| Crystal | Symmetry | Case | Method | Result |
|---|---|---|---|---|
| ScZrMo intermetallic | C2/m, #12 | - | ML-r²SCAN | Re(ε) at 633 nm 1 |
| Cu₁₀Sb₆Te₁₇ | C2/m, #12 | - | ML-r²SCAN+rVV10 | ρ 6.6 g cm⁻³ |
| TaNiAl intermetallic | Pnma, #62 | neutral Ta vacancy defect, tantalum chemical potential at its upper limit | ML-r²SCAN | defect formation energy without geometry optimisation 3.7 eV |
| Ni₈Si (nickel silicide) | I4/mmm, #139 | - | ML-r²SCAN | bulk modulus under hydrostatic loading 224 GPa |
| AcGaAs (actinium gallium arsenide) | P4/nmm, #129 | - | ML-r²SCAN | reflectance at 450 nm 36 % |
| Re₂NbSn₃ intermetallic | Cmmm, #65 | - | ML-r²SCAN | tensile modulus 180 GPa |
| Ca₂HoTaO₆ (calcium holmium tantalum oxide) | P2₁/c, #14 | - | ML-r²SCAN | energy of the next conduction band above the lowest one 0.0 eV |
| CsRbTiS3 | C2/m | - | ML-r²SCAN+rVV10 | ΔE(VB1–VB2) 0.02 eV |